formula, symmetry, theory, conduction-band Fröhlich electron–phonon coupling constant
In2GdCs7S8, P-1, ML-r2SCAN+rVV10 and r2SCAN, 3.21
ordered Sr3Al0.5In0.5As3, C2/c, ML-r2SCAN meta-GGA, 1.01
Hg2WO4, C2/c, ML-r2SCAN+rVV10 and r2SCAN, 1.96
Ta4CsN7, Pnma, ML-r2SCAN meta-GGA, 1.72
SnGaAgSe4, I-4, ML-r2SCAN+rVV10 and r2SCAN, 0.353
InMg2SbO6, R3, ML-r2SCAN meta-GGA, 1.37
PdRb2F4, C2/m, ML-r2SCAN meta-GGA, 14.3
CaBa3Sb2O9, P-1, ML-r2SCAN meta-GGA, 2.76
PuBaS3, Pnma, ML-r2SCAN meta-GGA, 2.72
TaHoMg2O6, P21/c, ML-r2SCAN meta-GGA, 3.9
ZnMn3Y8Ge4O24, P2/m, ML-r2SCAN meta-GGA, 1.94
ZrSr2GeO6, Ima2, ML-r2SCAN meta-GGA, 2.29
LiAlO2, Ima2, ML-r2SCAN meta-GGA, 1.77
Na2Ba3O4, C2/m, ML-r2SCAN+rVV10 and r2SCAN, 3.32
Sr2NdAlO5, P21, ML-r2SCAN meta-GGA, 2.83
LiSi2BiO6, Fm-3m, ML-r2SCAN meta-GGA, 3.50
GaO3H3, P212121, ML-r2SCAN meta-GGA, 1.75
CsNa2P, Cmcm, ML-r2SCAN meta-GGA, 0.93
GaBeCuS3, Cm, ML-r2SCAN meta-GGA, 0.44
Be2MgGe3N6, I-42d, ML-r2SCAN meta-GGA, 0.64
NaBiC2O6, R-3m, ML-r2SCAN meta-GGA, 4.6
ordered Ba0.5Ca0.5TiO3, Amm2, ML-r2SCAN meta-GGA, 2.56
SrNbGaPdS2O11, Cm, ML-r2SCAN meta-GGA, 7.6
Ba3AsN, P63/mmc, ML-r2SCAN+rVV10 and r2SCAN, 1.36
Y2Ge3Te6, I-4, ML-r2SCAN+rVV10 and r2SCAN, 0.84
InBr3O9, Cc, ML-r2SCAN meta-GGA, 5.6
Zn3ThBa7As2P6, Cmcm, ML-r2SCAN+rVV10 and r2SCAN, 1.00
Y10Te3O24, C2, ML-r2SCAN meta-GGA, 2.45
magnesium chromate(VI), Cmcm, ML-r2SCAN meta-GGA, 3.71
NaHoS2, R-3m, ML-r2SCAN+rVV10 and r2SCAN, 1.83
Pt3Na2O4, Immm, ML-r2SCAN meta-GGA, 1.23
strontium selenite, Pnma, ML-r2SCAN meta-GGA, 5.1